None of the values below was calculated or measured; each is a machine-learned estimate of what the named method would yield. Some random noise has been added.

ML-predicted HSE06 predicts the binding energy of the complex (neutral defects, energy cost of separating the pair) for Be on Ga's site next to Br on As's site in cubic GaAs to be 1.94 eV.
The short answer is that the ML-predicted r²SCAN segregation energy per atom (most stable interface position minus a position inside the semiconductor) for one selenium atom in place of a host Si atom at the interface of SiGe (110) with an overlayer of Co (hcp) (remark: an idealized interface) is about -2.02 eV.
For one hydrogen atom in an interstitial position at the interface that Si (001) forms with Y0.6B0.4O1.5 (remark: an idealized interface; a learned potential made the glass), we find the ML-predicted r²SCAN energy of segregation (dopant at the optimal interface site minus dopant in the semiconductor) to be -0.65 eV.
[ML-predicted r²SCAN] The segregation energy (minimum dopant energy over interface sites minus its energy within the semiconductor) for the Cu_i defect at the plane of contact between Y0.9Hf0.1O1.55 and SiGe3 (001) (remark: an idealized interface; a learned potential made the glass) is -0.96 eV.
The ML-predicted HSE06 prediction for the incremental binding energy (separate cluster and interstitial minus the combined complex, all neutral) of an extra vanadium atom between lattice sites held at a complex of one vacancy and two In on adjoining lattice sites in Si is about 2.0 eV.
